Nb<sub>9</sub>VO<sub>25</sub> in I-4 by ML-r²SCAN (remark: without LO-TO splitting) → highest optical phonon frequency at Γ 997 1/cm
SrMgMn<sub>4</sub>CrO<sub>11</sub> in P1 by ML-r²SCAN+U (remark: without LO-TO splitting) → highest optical phonon frequency at Γ 708 1/cm